amorphous Sn59Ni24Ga17 oxide by ML-r2SCAN+rVV10 (remark: a learned potential made the glass) → density (d) 6.29 g/cm³
YPdAgIn2 [P4/nmm] by ML-r²SCAN → shear modulus G 19.9 GPa
La5MgNi3Bi6 [Cmcm], (110) surface by ML-RPBE → RPBE adsorption energy of H -0.51 eV
PtRuBi8F24(311) surface [Cmm2] by ML-r2SCAN+rVV10 → surface energy σ 0.52 J/m2
monolayer MoS2 on AuAl2(111) by ML-r2SCAN+rVV10 → ideal work of separation (unrelaxed) 0.72 J/m2
aktashite (Cu6Hg3As4S12), Ag at the Hg position by ML-HSE (remark: further charges may be stable) → acceptor ionization energy (1-/0) 0.02 eV
Ir8Sb(301) surface [I4/mmm] by ML-RPBE → RPBE adsorption energy of H -0.39 eV
a-SbPTe (atomic ratio Sb:P:Te = 27:56:17) by ML-r2SCAN+rVV10 (remark: a learned potential made the glass) → modulus of elasticity 30.1 GPa
BaPtBiAs [Cmcm], (012) surface by ML-r2SCAN+rVV10 → surface energy σ 0.70 J/m2
CsSWTe4 [I-4], (100) surface by ML-r²SCAN → surface energy σ 0.09 J/m2
PbSb2S4 [Pnma], H interstitial defect, at the chemical potential limit most favorable to the defect by ML-r2SCAN+rVV10 with HSE06 band edges (remark: further charges may be stable) → defect formation energy E^f for a mid-gap Fermi level 0.81 eV
Nd4Ti3SnO14 [P21/c] by ML-r2SCAN+U and PBEsol+U → static dielectric constant κ 46.4